## Cu2 Ge1 S4 Zn1 (space group Pmn21, no. 31), Va_{Zn} (q = 0), Zn-rich regime
ML-r2SCAN results
defect formation enthalpy ΔHf: 2.02 eV

## C3 Cr2 Li2 (space group C2/m, no. 12), Va_{C} (q = 0), C-rich regime
ML-r2SCAN results
defect formation enthalpy ΔHf: 1.01 eV

## Al1 Ba2 Sb1 Te5 (space group Cmc21, no. 36), Va_{Al} (q = 0), Al-rich regime
ML-r2SCAN+rVV10 results
defect formation enthalpy ΔHf: 2.79 eV

## Pt1 Ra1 S2 (space group Cmcm, no. 63), Va_{S} (q = 0), S-rich regime
ML-r2SCAN results
defect formation enthalpy ΔHf: 2.52 eV

## La2 O10 Ti3 V1 (space group C222, no. 21), Va_{O} (q = 0), O-rich regime
ML-r2SCAN+U results
defect formation enthalpy ΔHf: 5.97 eV

## As2Ti2O7 (space group Fd-3m), neutral Ti vacancy, Ti-rich
ML-r2SCAN results
defect formation enthalpy ΔHf: 10.33 eV

## Au8 Sb1 Si4 Te3 (space group P-31m, no. 162), Va_{Sb} (q = 0), Sb-rich regime
ML-r2SCAN+rVV10 results
defect formation enthalpy ΔHf: 0.70 eV

## Cu3 Mg1 Te4 (space group P-43m, no. 215), Va_{Te} (q = 0), Te-rich regime
ML-r2SCAN results
defect formation enthalpy ΔHf: 1.67 eV

## K7Th6O3F37 (space group R3), neutral K vacancy, K-rich
ML-r2SCAN results
defect formation enthalpy ΔHf: 6.70 eV

## Cu2 Ga4 Mn1 (space group Immm, no. 71), Va_{Mn} (q = 0), Mn-rich regime
ML-r2SCAN results
defect formation enthalpy ΔHf: 0.70 eV

## Al1 Hg1 Li1 Te3 (space group C2221, no. 20), Va_{Li} (q = 0), Li-rich regime
ML-r2SCAN results
defect formation enthalpy ΔHf: 2.39 eV

## UScZr2C4 (space group R3m), neutral C vacancy, C-rich
ML-r2SCAN results
defect formation enthalpy ΔHf: 0.73 eV

## Pd3 Ru6 Tm3 V8 (space group I4/mmm, no. 139), Va_{Ru} (q = 0), Ru-rich regime
ML-r2SCAN results
defect formation enthalpy ΔHf: 2.23 eV

## MgTiO3 (space group R3c), neutral Ti vacancy, Ti-rich
ML-r2SCAN results
defect formation enthalpy ΔHf: 14.74 eV

## AgV2Te4 (space group Fd-3m), neutral Ag vacancy, Ag-rich
ML-r2SCAN results
defect formation enthalpy ΔHf: 0.58 eV

## Ni11 Sb1 (space group Cmmm, no. 65), Va_{Ni} (q = 0), Ni-rich regime
ML-r2SCAN results
defect formation enthalpy ΔHf: 0.81 eV

## Ge1 Sc1 Se1 (space group R-3m, no. 166), Va_{Se} (q = 0), Se-rich regime
ML-r2SCAN results
defect formation enthalpy ΔHf: 3.74 eV

## Ga2 Mn7 O6 (space group C2/m, no. 12), Va_{Mn} (q = 0), Mn-rich regime
ML-r2SCAN results
defect formation enthalpy ΔHf: 0.73 eV

## O6 Ta2 Ti1 (space group C2/m, no. 12), Va_{Ti} (q = 0), Ti-rich regime
ML-r2SCAN+U results
defect formation enthalpy ΔHf: 1.52 eV

## Cd1 Ge1 Ni1 O4 (space group P4122, no. 91), Va_{O} (q = 0), O-rich regime
ML-r2SCAN+U results
defect formation enthalpy ΔHf: 4.13 eV

## As1 Ni2 Pd4 Si5 (space group Pmc21, no. 26), Va_{As} (q = 0), As-rich regime
ML-r2SCAN results
defect formation enthalpy ΔHf: 1.31 eV

## B5 Li4 Mn3 O16 (space group P21, no. 4), Va_{O} (q = 0), O-rich regime
ML-r2SCAN+U results
defect formation enthalpy ΔHf: 0.83 eV

## Ca1 Mg2 P2 (space group P-3m1, no. 164), Va_{P} (q = 0), P-rich regime
ML-r2SCAN+rVV10 results
defect formation enthalpy ΔHf: 4.35 eV

## Bi1 Ca2 O6 Sc1 (space group P21/c, no. 14), Va_{O} (q = 0), O-rich regime
ML-r2SCAN results
defect formation enthalpy ΔHf: 2.60 eV

## La2 Ni9 Si1 (space group Cmmm, no. 65), Va_{La} (q = 0), La-rich regime
ML-r2SCAN results
defect formation enthalpy ΔHf: 3.96 eV

## Ga1 P1 Se2 Y4 (space group P2/m, no. 10), Va_{Y} (q = 0), Y-rich regime
ML-r2SCAN results
defect formation enthalpy ΔHf: 3.81 eV

## ZrPtCa (space group P-62c), neutral Pt vacancy, Pt-rich
ML-r2SCAN results
defect formation enthalpy ΔHf: 3.46 eV

## Tc4Ni3Sn3H2O24 (space group R-3m), neutral O vacancy, O-rich
ML-r2SCAN+U results
defect formation enthalpy ΔHf: 2.71 eV

## Cu2 Mg1 Pd9 (space group P4/mmm, no. 123), Va_{Pd} (q = 0), Pd-rich regime
ML-r2SCAN results
defect formation enthalpy ΔHf: 1.05 eV

## Si2 Sn2 Te10 V5 (space group P-31m, no. 162), Va_{Sn} (q = 0), Sn-rich regime
ML-r2SCAN+rVV10 results
defect formation enthalpy ΔHf: 0.30 eV

## Al10 Co5 Fe3 Rh2 (space group I-43m, no. 217), Va_{Fe} (q = 0), Fe-rich regime
ML-r2SCAN results
defect formation enthalpy ΔHf: 0.16 eV

## ScPtSb (space group F-43m), neutral Sc vacancy, Sc-rich
ML-r2SCAN results
defect formation enthalpy ΔHf: 3.73 eV